Predictions of a model fitted to DFT for real and hypothetical materials

Compound	Symmetry	Theory	Spin polarisation of current [%]
Ir2Mg9Au	P4/mmm	ML-DFT (r2SCAN)	19